A fitted model's guesses for materials that may not exist (not calculations):

Ga5Sr2Zn3 in P-4m2
functional: ML-DFT (r2SCAN)
width of the hyperbolic region: 0.00 eV

C14H18O3 in P1
functional: ML-DFT (r2SCAN)
r2SCAN-calculated gap in the absence of spin-orbit effects: 3.8 eV

Al3Ga3LaSr in P-1
functional: ML-DFT (r2SCAN)
Re εr at 633 nm wavelength: 2

Rh8Se in I4/mmm
functional: ML-DFT (r2SCAN)
lightness in the CIE L*a*b* color space: 89

In5Rh2Y4 in P2/m
functional: ML-DFT (r2SCAN)
interband ε2 at 1 eV: 39

GeNaP in P6_3mc
functional: ML-r²SCAN+rVV10
largest phonon band gap: 65 cm^-1

YO2 in P6/mmm
functional: ML-DFT (r2SCAN)
volume: 13 Å³/atom

CsI12K3Mn8O52 in P-1
functional: ML-r²SCAN with spin–orbit coupling
r2SCAN Eg w/ SOC: 1.4 eV

Bi4Te3 (10-14) [R-3m]/SrTe (100) [Fm-3m] interface
functional: ML-r²SCAN+rVV10
interfacial dipole energy: 0.6 eV

In2La3Pd in Cmmm
functional: ML-DFT (r2SCAN)
interband ε2 at 1.5 eV: 25

As4BeCdGe4P4Zn2 in P2_1, Li replacing Zn, optimal growth conditions for forming the defect
functional: ML-r²SCAN with HSE06 band edges
remark: further charges may be stable
defect formation energy ΔHD,q (q = 0, EF = EV): 0.9 eV

Be2CuLu6Pt18 in Immm
functional: ML-r²SCAN+rVV10
unscreened Drude ħω_p: 3.4 eV

C4Ir5O2 in R-3m
functional: ML-DFT (r2SCAN)
mass per unit volume: 13 g/cm^3

F8HgPb2Tl in P-1
functional: ML-r²SCAN shifted to the HSE06 gap
long-wavelength index of refraction: 1.8

AgCrP2O7 in C2
functional: ML-r²SCAN+U shifted to the HSE06 gap
long-wavelength index of refraction: 1.8

MgMn3Pt2Sb4 in P-4m2
functional: ML-DFT (r2SCAN)
solar energy absorption of an opaque layer: 51 %